## Nb5Tc4Ir (P4/mmm)
ML-r2SCAN meta-GGA results
Debye temperature: 399 K

## Sc10Cr9Bi6H15C10F25 (Immm)
ML-r2SCAN meta-GGA results
Debye temperature: 373 K

## Ni3TeS (P21/m)
ML-r2SCAN meta-GGA results
Debye temperature: 287 K

## SrRhCuGa₂ (P4/nmm, tetragonal)
ML-r2SCAN meta-GGA results
Debye temperature: 281 K

## Au₂MgNi₂ (P1̄, triclinic)
ML-r2SCAN meta-GGA results
Debye temperature: 260 K

## Y₂PtTi (P4mm, tetragonal)
ML-r2SCAN meta-GGA results
Debye temperature: 256 K

## PtAlSi (F-43m)
ML-r2SCAN meta-GGA results
Debye temperature: 297 K

## Ca5Au2Ga2 (Cmce)
ML-r2SCAN meta-GGA results
Debye temperature: 192 K

## Y₂TlHf₂ (Immm, orthorhombic)
ML-r2SCAN meta-GGA results
Debye temperature: 231 K

## CoAs₂FeN₄ (I4̄, tetragonal)
ML-r2SCAN meta-GGA results
Debye temperature: 406 K

## Zr₁₀Ga₆N (P3̄1m, trigonal)
ML-r2SCAN meta-GGA results
Debye temperature: 383 K

## Ag8Pd (I4/mmm)
ML-r2SCAN meta-GGA results
Debye temperature: 235 K

## Se₂Cu₆P₅ (I4/mmm, tetragonal)
ML-r2SCAN meta-GGA results
Debye temperature: 365 K

## Ta₇ZnTe₅C₂S (P6̄m2, hexagonal)
ML-r2SCAN meta-GGA results
Debye temperature: 280 K

## Sr₄Ag₃In (Pmm2, orthorhombic)
ML-r2SCAN meta-GGA results
Debye temperature: 163 K

## MgPdRh4Ga2 (P4/mmm)
ML-r2SCAN meta-GGA results
Debye temperature: 386 K